- K2Na3CoGe2B3 (space group Pnnm, No. 58): ML-DFT (r2SCAN) bulk resistivity times mean free path along the axis where the product is largest 356 ×10⁻¹⁶ Ω m²
- Au<sub>12</sub>Rh<sub>12</sub>Pd<sub>10</sub>Zn<sub>3</sub>Ti<sub>3</sub> (space group P2, #3): ML-DFT (r2SCAN) bulk resistivity times mean free path along the axis where the product is largest 23.3 ×10⁻¹⁶ Ω m²